Estimates, from a fitted model

compound | ML-estimated band gap [electron volts]
Ce1 Fe1 O1 Sb1 = 0.18
Cl1 Hg1 Ni1 Te1 = 1.60
Eu(AlSe2)2 = 2.78
EuHoCuSe0.27S2.73 = 1.85
As8 Ga1 In7 = 0.49
Ag3 Nd2 Te6 Tm1 = 1.06
Ba1 Ge4 N7 Y1 = 3.46
Mo0.9Se1.38W0.1S0.62 = 1.67